{"compound": "C26H40O2", "space_group": "P-1", "method": "ML-r2SCAN", "ε(0)": 3.65}
{"compound": "Hf₂Mg₃CuO₈", "space_group": "C2/c", "method": "ML-r2SCAN+U and HSE06", "ε(0)": 14.1}
{"compound": "vanadium(II) bromide (VBr₂)", "space_group": "P3̄m1", "method": "ML-r2SCAN+U+rVV10 and HSE06", "ε(0)": 4.68}
{"compound": "K₂CuTiO₄", "space_group": "P1̄", "method": "ML-r2SCAN, with HSE06's ε∞", "ε(0)": 8.8}